Learned estimates of DFT results (not first-principles results)

We ran ML-r²SCAN+rVV10 on orthorhombic Sr4Sn3P (space group Cmmm) and found that its elastic stiffness constant C13 is 23 GPa.
We ran ML-r2SCAN on tetragonal Zr4Rh3Cu (space group P4/mmm) and found that its ε_2^inter(1.5 eV) is 18.3.
We ran ML-r2SCAN on orthorhombic Mg2CuGa3 (space group Pmm2) and found that its maximum ρλ over the transport axes is 15.3 ×10⁻¹⁶ Ω m².
When monoclinic SrTc2O8 (space group C2/m) is calculated with ML-r²SCAN shifted to the HSE06 gap, the ideal PCE at 0.5 μm absorber thickness (direct transitions only) is 0.0 %.